| Compound | Space group | System | Functional | Remark | Result |
|---|---|---|---|---|---|
| non-crystalline SiZrAlCaON (24 at.% Si, 8.9 at.% Zr, 3.5 at.% Al, 2.3 at.% Ca, 37.4 at.% O and 23.9 at.% N) | - | - | ML-DFT (r2SCAN) | a learned potential made the glass | low-frequency dielectric constant 10.4 |
| Y4PdIn3 | P4/mmm, #123 | - | ML-DFT (r2SCAN) | - | Drude plasma energy ħΩ_p 3.58 eV |
| Pd3Cu4Au | P-42m | - | ML-DFT (r2SCAN) | - | predicted bandgap energy 0.00 eV |
| MgMnHfS4 | Imma, #74 | - | ML-r2SCANh | without LO-TO splitting | highest phonon wavenumber at q = 0 (without LO–TO splitting) 375 cm-1 |
| MgSiO3 | C2/c, #15 | O_i defect | ML-r2SCAN with HSE06 band edges | further charges may be stable | (0/+) donor level above the valence band 0.89 eV |
| Ni3TiSe2S2 | Cmm2, #35 | Ti_Se defect | ML-r2SCAN with HSE06 band edges | further charges may be stable | (-/0) acceptor level above the valence band 1.04 eV |
| Cu2CoMn3(PO4)6 | P1 | - | ML-r2SCAN+U | without LO-TO splitting | highest phonon wavenumber at q = 0 (without LO–TO splitting) 1187 cm-1 |
| La6In5Ni3Pd14 | P4/mmm | - | ML-DFT (r2SCAN) | - | modulus of rigidity (G) 32.3 GPa |
| amorphous Si63Zr24Ca7Zn6 oxide | - | - | ML-r2SCAN+rVV10 | a learned potential made the glass | per-atom formation energy -3.10 eV/atom |
| In0.0625Ga0.9375P/Al0.5Ga0.5As0.5P0.5 on GaAs(110) | - | - | ML-HSE06 with spin–orbit coupling | this method failed a lab check | conduction band offset E_c(Al0.5Ga0.5As0.5P0.5) − E_c(In0.0625Ga0.9375P) 0.07 eV |
| Cu2CdGeTeS3 | Cm, #8 | - | ML-r2SCAN+rVV10 | - | Tr(κ_L)/3 of the isotopically pure material at 300 K (BTE, r2SCAN functional) 3.8 W/(m K) |
| Bi3AsS3 | P21/m, #11 | - | ML-r2SCAN+rVV10 | - | formation energy -0.27 eV/atom |
| aluminum arsenide (001) covered by Ta2Se | - | - | ML-r2SCAN with HSE06 band edges | this method failed a lab check | Schottky barrier Φ_n 0.92 eV |
| RbSb | P21/c, #14 | (001) face | ML-r2SCAN+rVV10 | - | surface energy γ 0.23 J/m² |
| SrLa5Tl2Sb3O8 | P2/m, #10 | - | ML-DFT (r2SCAN) | - | bulk modulus 59 GPa |
| non-crystalline silicon aluminum magnesium oxide (Al/(Si+Al+Mg) = 0.21, Mg/(Si+Al+Mg) = 0.14) | - | - | ML-r2SCAN+rVV10 | a learned potential made the glass | dens. 2.48 g/cm³ |